Estimates, from a fitted model

# ML-estimated atomic volume [Å³]; ML-estimated temperature of fusion [K]; ML-estimated bulk modulus [GPa]; ML-estimated Young's modulus [GPa]
CdH3O5P is 10.29 861 47 58
Sr2Fe0.3Co0.7Te0.89O6 is 12.51 1731 140 140
ZnAs2H7NO8 is 10.20 628 31 39
BaF7FePd is 14.36 1018 51 52
KPrSe3Zn (Cmcm, no. 63) is 28.5 1359 28 42
H13MnNO6P3Ti3 is 10.96 712 33 45
Na4Ni2O10P2Sr is 11.80 1518 80 110
LaSrRh (I41md) is 30.3 1043 40 40